Note: every value here is a machine-learned estimate of the named method's result; none was calculated or measured. Some random noise has been added.

The total cluster binding energy that ML-estimated HSE06 assigns to a single AlB2V defect in silicon (remark: all defects neutral) is 2.8 eV.
When CuPd(110) deposited over S at a dose of 5.2e14 cm^-2 on delafossite-type PtCoO2(11-20) (remark: not checked against measurements) is treated with ML-estimated r2SCAN, the work of separation is about 1.3 J/m².
The ML-estimated r2SCAN result for the segregation energy (best interface site versus semiconductor bulk, negative values favour pile-up) of substitutional In on the Si site at the Si(001) face beneath a layer of amorphous Si0.7Ge0.3O2 (remark: an idealized interface; a learned potential made the glass) is -0.7 eV.
Within ML-estimated HSE06, the pairwise binding energy for the nearest-neighbour pair of one Ba atom in place of a host Si atom and an interstitial Hf atom in SiGe, ordered as zinc blende (the real alloy is random) (remark: all defects neutral) comes to 2.29 eV.
Within ML-estimated r2SCAN, the relaxed adhesion energy (work per area to split the interface, minimized over which surface keeps the impurity) for AgMg(110) bonded to ilmenite-type ZnTiO3(0001) with F at a coverage of 0.83 ML in between (remark: not checked against measurements) comes to 1.1 J/m².
Entry for the vacancy-centred Zn4V cluster in Si after capturing a single Zn interstitial: ML-estimated HSE06 interstitial trapping energy (energy before capture minus energy after, neutral charge states throughout) = about 2.98 eV.
The ML-estimated r2SCAN+rVV10 functional places the work of adhesion (energy per area to part the interface into relaxed surfaces, leaving the impurity where the energy is lower) for a film of Ag(111) on ZrO2-ended BaZrO3(001) (cubic perovskite structure) with C at a dose of 4.5e14 cm^-2 at the interface (remark: this method failed a lab check: a work of adhesion's change between two substrates) at about 0.76 J/m2.
For Ir(111) bonded to Al-ended Ti3AlC2(0001) (312 MAX structure) with 1.2e15 atoms/cm² of Al in between (remark: this method has passed no lab check, and failed one on pairs that react), the relaxed separation work (lower of the values for leaving the impurity on the film or on the substrate) at the ML-estimated r2SCAN+rVV10 level of theory is about 2.8 J/m².
The short answer is that the ML-estimated HSE06 binding energy (cost of moving the two defects far apart, all species neutral) for Ta occupying one W site directly beside the W monovacancy in bulk 2H-WS2 is about 0.2 eV.
Here the best-site segregation energy (interface minus semiconductor interior) for the Mn_i defect at the interface of Ta2Si (CuAl2 type) on Si(001) (remark: an idealized interface) is given by ML-estimated r2SCAN as -2.2 eV.
The ML-estimated r2SCAN number for the energy of segregation (dopant at the optimal interface site minus dopant in the semiconductor) of one In atom in place of a host Si atom at the boundary between Si(111) and a film of Ca2N (relaxed from COD 2200084) (remark: an idealized interface) is -0.8 eV.
ML-estimated r2SCAN puts the segregation energy per atom (most stable interface position minus a position inside the semiconductor) for B occupying one Si site at the amorphous Tb2O3/Si(001) interface (remark: an idealized interface; a learned potential made the glass) at about -0.7 eV.
Note on the NiAl(110)-on-rutile-type MgF2(110) interface carrying B impurities at 1.3e15 cm⁻² (remark: this method failed a lab check: a work of adhesion's change between two substrates): separation energy per unit area (after relaxation, impurity kept on the side that minimizes the energy) with ML-estimated r2SCAN+rVV10 is 0.3 J/m².
If you need the impurity-modified work of separation for Ru(0001) on baddeleyite-type HfO2(-111) with 2.3e14 O atoms per square centimetre where the two meet (remark: this method failed a lab check: a work of adhesion's change between two substrates), ML-estimated r2SCAN+rVV10 gives 1.65 J/m2.
Using ML-estimated HSE06, we find that the defect-defect binding energy for a single Ti atom replacing Y paired with Ta occupying one Y site at nearest-neighbour distance in Y2O3 (Ia-3) (remark: all defects neutral) is -0.1 eV.
The short answer is that the ML-estimated r2SCAN interfacial dopant segregation energy for interstitial Cu located at the Si(111)/Y5Ge3 boundary (remark: an idealized interface) is -2.3 eV.
If ML-estimated HSE06 is used for a pair of adjacent defects in rutile TiO2 comprising Zn occupying one Ti site and an interstitial S atom, the resulting binding energy (neutral pair relative to its separate neutral parts, positive if bound) is 3.94 eV.
